Surrogate-model predictions

compound & case & functional & remark & -3/-4 level, VBM-referenced [eV] \\
\hline
monoclinic ZrO2 & one Ag atom in place of a host Zr atom with substitutional Ca on the Zr site as its nearest neighbour & ML-predicted HSE06 & shallow levels aren't counted & 2.36 \\